Na₂Ge₆O₁₃ [C2/m, #12], at 300 K by ML-DFT-r2SCAN -> wave-like tunneling share of κL in percent 34.9
Sr₂SiS₄ [I4̄2m, #121], at 300 K by ML-DFT-r2SCAN -> wave-like tunneling share of κL in percent 18.4
ScAgSiSe₄ [I4̄, #82], at 300 K by ML-r2SCAN+rVV10 -> wave-like tunneling share of κL in percent 14.5
Mn₂SrAs₂ [I4/mmm, #139], at 300 K by ML-DFT-r2SCAN -> wave-like tunneling share of κL in percent 3.4